ML estimates for real and hypothetical materials (not first-principles results):

## Nb2O5 (space group C2/c), (001) surface, from the bulk band edges
ML-r2SCAN meta-GGA results
ionization potential: 8.23 eV

## PdGaF6 (space group P-1), (11-2) surface, from the bulk band edges
ML-r2SCAN meta-GGA results
ionization potential: 8.76 eV

## AsF3 (space group R3m), (11-20) surface, from the bulk band edges
ML-r2SCAN meta-GGA results
ionization potential: 8.30 eV

## lutetium orthotantalate (LuTaO4) (space group Cmc2_1), (041)-oriented surface, from the bulk band edges
ML-HSE06 hybrid DFT results
ionization potential: 8.13 eV

## cadmium monoxide (CdO) (space group I4/mmm), (001)-oriented surface, from the bulk band edges
ML-r2SCAN meta-GGA results
ionization potential: 4.95 eV

## DyLa2O4Cl (102) surface (space group P4/mmm), from the bulk band edges
ML-r2SCAN meta-GGA results
remark: 4f levels left out
ionization potential: 5.36 eV

## SeI2O6 (001) surface (space group C2/c), from the bulk band edges
ML-HSE06 hybrid DFT results
ionization potential: 7.51 eV

## Ga3Al5N8 (110) surface (space group I-43m), from the bulk band edges
ML-r2SCAN meta-GGA results
ionization potential: 6.26 eV